Estimated by a model fitted to DFT

film of Bi4Se3(0001) on Rh(111) / ML-r2SCAN+rVV10 / ideal work of separation: 1.69 J m-2
film of YB12(110) on cubic CuI(110) / ML-r2SCAN+rVV10 (remark: this method failed a lab check: work of separation) / ideal work of separation: 1.3 J m-2
film of hexagonal Co(0001) on LaTe(100) / ML-r2SCAN+rVV10 / ideal work of separation: 2.06 J m-2
film of IrSi(101) on Gd2O3(110) / ML-r2SCAN+rVV10 (remark: this method failed a lab check: work of separation) / ideal work of separation: 1.54 J m-2
film of V2GaC(0001) on trigonal GeO2(10-11) / ML-r2SCAN+rVV10 (remark: this method failed a lab check: work of separation) / ideal work of separation: 3.56 J m-2
film of Cu2GeTe3(010) on IrO2(110) / ML-r2SCAN+rVV10 / ideal work of separation: 1.07 J m-2
film of Ra(110) on CoGa3(001) / ML-r2SCAN+rVV10 / ideal work of separation: 1.99 J m-2
film of NiSi2(111) on SnSe2(0001) / ML-r2SCAN+rVV10 (remark: this method failed a lab check: work of separation) / ideal work of separation: 0.88 J m-2
film of Fe3Al2Si4(001) on Ni3Sn4(100) / ML-r2SCAN+rVV10 / ideal work of separation: 3.02 J m-2
film of Re(0001) on BaTiF6(11-20) / ML-r2SCAN+rVV10 (remark: this method failed a lab check: work of separation) / ideal work of separation: 0.63 J m-2
Pm-3m RbCaF3(110) on P42/nmc ZrO2(100) / ML-r2SCAN+rVV10 / ideal work of separation: 1.53 J m-2
film of Zr3O(0001) on Al(100) / ML-r2SCAN+rVV10 / ideal work of separation: 3.75 J m-2
Al(001) on top of Pd2Si(10−11) / ML-r2SCAN+rVV10 (remark: this method has passed no lab check, and failed one on pairs that react) / ideal work of separation: 2.78 J m-2
Pd(111) on Co-ended CoSi(111) (FeSi structure) / ML-r2SCAN+rVV10 (remark: this method has passed no lab check, and failed one on pairs that react) / ideal work of separation: 3.9 J m-2
R3c BiFeO3(11-20) on Pnma CaSnO3(100) / ML-r2SCAN+rVV10 / ideal work of separation: 3.1 J m-2
film of CsPbCl3(100) on Th2N2Te(102) / ML-r2SCAN+rVV10 / ideal work of separation: 0.88 J m-2